This document contains no calculations or measurements, only machine-learned estimates of what each named method would give. Some random noise has been added.

The relaxed film-substrate work of separation for Sn(100) in contact with C-ended tungsten carbide-type WC(0001) across an interface containing 12.5 S atoms per square nanometre (remark: this method has passed no lab check, and failed one on pairs that react), according to ML-predicted r2SCAN+rVV10, is about 0.66 J/m².
For the work of separation (relaxed separated slabs minus the joined interface, per unit area, with the impurity on its preferred side) for the CuPd(110)/Hf-ended orthorhombic perovskite-type SrHfO3(101) junction incorporating 7.5 atoms of P per square nanometre (remark: this method failed a lab check: a work of adhesion's change between two substrates), the ML-predicted r2SCAN+rVV10 value is about 0.7 J/m².
Within the ML-predicted r2SCAN+rVV10 approximation, the work of separation (relaxed separated slabs minus the joined interface, per unit area, with the impurity on its preferred side) for an overlayer of Ni(111) on Hf-ended orthorhombic perovskite-type SrHfO3(010) with an amount of Cl equivalent to 2/3 ML at the buried interface (remark: this method failed a lab check: a work of adhesion's change between two substrates) takes the value 0.9 J/m2.
What does ML-predicted r2SCAN give for the relaxed film-substrate work of separation of the Ni(111)/Ta-ended TaN(0001) (ε-TaN structure) interface with 0.15 ML of S (remark: not checked against measurements)? 4.0 J/m2.
For the relaxed film-substrate work of separation of TiAl(101) on fluorite-type NiSi2(111) with B impurities at 9.0e14 cm⁻² between them (remark: this method has passed no lab check, and failed one on pairs that react), ML-predicted r2SCAN+rVV10 yields about 2.8 J/m².
Within ML-predicted r2SCAN, the relaxed separation work (lower of the values for leaving the impurity on the film or on the substrate) for the interface between Co(0001) and Sn-ended SrSnO3(010) (orthorhombic perovskite structure) containing Mn at an areal density of 13.3 nm^-2 (remark: not checked against measurements) comes to 2.9 J/m².
Here the work of separation after relaxation for Cd(0001) deposited over O at a dose of 1.2e15 cm^-2 on rock salt-type CaO(110) (remark: this method failed a lab check: a work of adhesion's change between two substrates) is given by ML-predicted r2SCAN+rVV10 as 1.0 J/m2.
